At the ML-DD-RSH-CAM level, Al on Ti's site in TiSn7O16 (space group Immm) (remark: further charges may be stable) shows an E(0/−1) - E_VBM of 1.8 eV.

At the ML-r2SCAN meta-GGA level, KCaWReO8 (space group I41/a) shows a ΔE_f of -2.4 eV atom⁻¹.

According to ML-r²SCAN+rVV10, Al3In6Sb3As2P4 (space group P21) has a valence-band hole effective mass of 0.4 m0.

At the ML-HSE06 hybrid DFT level, Ba3Gd2W2O12 (space group Pn-3m) shows a ΔE_f of -2.9 eV atom⁻¹.

At the ML model of the study of adsorption in HSE06 (starting from r²SCAN's structures) level, the (10-1) surface of Li3O2(TlO3) (space group P21/c) shows a CO adsorption energy (HSE06) of -0.8 eV.

At the ML-r2SCAN meta-GGA level, Mg2Ti3CoIr2Ru4 (space group I4mm) shows a compression modulus of 199 GPa.

According to an ML model of a dielectric-dependent hybrid+SOC, the β-Ga1.5Al0.5O3/β-Al1.25In0.5Ga0.25O3 heterojunction (substrate: β-Al0.5Ga1.5O3(−201)) (remark: this method failed a lab check) has a valence band step from β-Al1.25In0.5Ga0.25O3 to β-Al0.5Ga1.5O3 of -0.2 eV.

At the ML-r²SCAN+rVV10 with HSE06 band edges level, a LaBi(100) (Fm-3m) contact on Ba4Sb2O(001) (I4/mmm) (remark: this method failed a lab check) shows an n-type Schottky barrier height of 0.4 eV.

At the ML-r²SCAN+rVV10 level, the SrSnGe2Se4(010) surface (space group Cmcm) shows a γ_surf of 0.3 J/m².

At the ML-r2SCAN meta-GGA level, Ti3Si25 (space group R-3m) shows an estimated energy gap of 0.0 eV.

At the ML-r2SCAN meta-GGA level, Ba3Rh2Zn4 (space group C2/m) shows a compression modulus of 40 GPa.

According to ML-HSE06+SOC, the Ga0.1875Al0.8125Sb/AlAs heterojunction (substrate: AlP(001)) (remark: this method failed a lab check) has a valence band step from AlAs to Al0.8125Ga0.1875Sb of 1.4 eV.

At the ML-r2SCAN meta-GGA level, Cu2NiAlS4 (space group I-42m) shows a compression modulus of 87 GPa.

According to ML-r2SCAN meta-GGA, Bi and V on each other's sites in BiVO4 (space group P-1) (charge: 0) has a site-exchange energy for two neighboring atoms of 2.5 eV.

According to an ML model of a dielectric-dependent hybrid+SOC, the PbSnO3/CaSnO3 heterojunction (substrate: Sr0.5Pb0.5Zr0.5Ti0.5O3(001)) (remark: this method failed a lab check) has a valence band step from CaSnO3 to PbSnO3 of 1.2 eV.

According to ML-r2SCAN meta-GGA, LiHo3Hf2O8F2 (space group C2) (remark: 4f levels left out) has an estimated energy gap of 5.2 eV.